Estimates, from a fitted model

# ML-estimated energy gap [eV]
SiWO5 (C2/c) = 3.7
Tl6Ho21O34I = 3.8
HCaP3O9 = 8.0
potassium lithium antimonide K7Li12Sb12 = 0.74
RePCl = 1.5
zinc erbium copper selenide ZnErCuSe3 = 1.8
HoH5C4SeN2O7 = 3.9
In5Ag3TeSe18 = 1.3
K6Ti2Se6O = 2.3
As6K2Mg3P6Si7 = 1.7
CsY0.25Tb0.75HgSe3 = 2.3
aluminum copper gallium telluride Al0.29CuGa0.71Te2 = 1.5
Sc4Ti(SeO)4 = 0.26
Co6S5Cl2 = 1.1
Ge0.12Sn0.88S = 1.2
Mg2Sn6Sb10Te12Se11 = 0.62